These calculated values have been blurred a little, so none is exact

Calculations on a Ti_Si-N_i pair in 4H-carborundum with approximate HSE06 hybrid DFT (remark: Ti_Si–N_i can rearrange into a lower defect; N_i can rearrange into a lower defect) yield an association energy (positive if bound) for n-type limit, EF = Ec of 1.69 eV.

With approximate HSE06 hybrid DFT, we obtain for a Ge_Si-Hf_Si pair in α-quartz silicon(IV) oxide (No. 154) a charge-state transition level (0/−1) under the CBM of 1.08 eV.

Calculations on a C_O-Ta_Hf pair in ordered Hf0.5Zr0.5O2 (No. 7) (atomically ordered alloy) with approximate HSE06 hybrid DFT (remark: the host may rearrange around C_O–Ta_Hf(+7); C_O–Ta_Hf(+7) may not be converged) yield a charge-state transition level (+7/+3) referenced to the VBM of 2.86 eV.

With approximate HSE06 hybrid DFT, we obtain for an Y_Zr-V_O pair in monoclinic zirconium(IV) oxide (No. 14) a charge-state transition level (+1/0) referenced to the VBM of 4.17 eV.

Calculations on a Ge_Al-Si_Al pair in alpha-aluminum(III) oxide with approximate HSE06 hybrid DFT yield a charge-state transition level (+2/0) referenced to the VBM of 5.26 eV.

Calculations on a C_O-Sr_Hf pair in ferroelectric orthorhombic hafnium(IV) oxide with approximate HSE06 hybrid DFT yield a charge-state transition level (+1/0) referenced to the VBM of 4.15 eV.

Calculations on a F_O-V_Ge pair in tetragonal germanium(IV) oxide with approximate HSE06 hybrid DFT (remark: F_O–v_Ge(+2) can rearrange into a lower defect; the host may rearrange around F_O–v_Ge(+2); a lower state of F_O–v_Ge(+2) may be missing; F_O–v_Ge(+1) can rearrange into a lower defect; the host may rearrange around F_O–v_Ge(+1); F_O–v_Ge can rearrange into a lower defect) yield a charge-state transition level (+2/+1) referenced to the VBM of 0.67 eV.

With approximate HSE06 hybrid DFT, we obtain for an In_Ga-Ti_Ga pair in beta-gallium sesquioxide (No. 12) an association energy (positive if bound) for In_Ga⁰ + Ti_Ga⁺¹ -> (In_Ga-Ti_Ga)⁺¹ of 0.23 eV.